Machine-learning estimates, not calculations

{"formula": "hexagonal SrAg5(0001) on TaN(10-10) [P-6m2]", "xc": "surrogate r²SCAN+rVV10", "work of separation per unit area [J m-2]": 1.76}
{"formula": "tetragonal HfO2(001) on cubic In2O3(100)", "xc": "surrogate r²SCAN+rVV10", "work of separation per unit area [J m-2]": 1.92}
{"formula": "Al(111) bonded to polar orthorhombic hafnia-structured HfO2(100)", "xc": "surrogate r²SCAN+rVV10", "remark": "this method failed a lab check: a work of adhesion's change between two substrates", "interface separation energy [J m-2]": 1.16}
{"formula": "ε-ZnO2H2(001) on cubic BaTe(100)", "xc": "surrogate r²SCAN+rVV10", "work of separation per unit area [J m-2]": 1.15}
{"formula": "TiAl(101) bonded to Al-terminated Ti3AlC2(0001)", "xc": "surrogate r²SCAN+rVV10", "remark": "this method has passed no lab check, and failed one on pairs that react", "interface separation energy [J m-2]": 3.16}
{"formula": "hexagonal NbB2(10-11) on cubic BaF2(111)", "xc": "surrogate r²SCAN+rVV10", "remark": "this method failed a lab check: work of separation", "work of separation per unit area [J m-2]": 0.64}
{"formula": "L12 NbIr3(110) on orthorhombic Ru2Si(001)", "xc": "surrogate r²SCAN+rVV10", "work of separation per unit area [J m-2]": 5.95}
{"formula": "hexagonal Cd(10-10) on C15 YPt2(110)", "xc": "surrogate r²SCAN+rVV10", "work of separation per unit area [J m-2]": 2.57}